Neural-network predictions for real and hypothetical materials:

Crystal; Symmetry; Method; Photon energy hν at the 1 per micron onset of direct absorption [eV]
KH2PO4; P21/c; ML-r2SCAN shifted to the HSE06 gap; 8.31
C13H8FI2NO; P-1; ML-r2SCAN+rVV10 shifted to the HSE06 gap; 3.08
Li5WO4N; Cmc21; ML-r2SCAN shifted to the HSE06 gap; 5.20
Na2W4O13; C2/m; ML-r2SCAN shifted to the HSE06 gap; 3.74
TaNbSe2Br6; P4mm; ML-r2SCAN+rVV10 shifted to the HSE06 gap; 2.07
Cu2As2O7; C2/m; ML-r2SCAN shifted to the HSE06 gap; 4.02
Bi3SbSe6; P21/m; ML-r2SCAN+rVV10 shifted to the HSE06 gap; 1.44
Ca2OF2; I4/mmm; ML-r2SCAN shifted to the HSE06 gap; 5.81
AgSeS5; P-1; ML-r2SCAN+rVV10 shifted to the HSE06 gap; 1.08
Ba2LaVO6; Cmc21; ML-r2SCAN shifted to the HSE06 gap; 4.67
BaThP2; R-3m; ML-r2SCAN+rVV10 shifted to the HSE06 gap; 0.89
Rb2HgSn; Cmcm; ML-r2SCAN shifted to the HSE06 gap with spin–orbit coupling; 0.70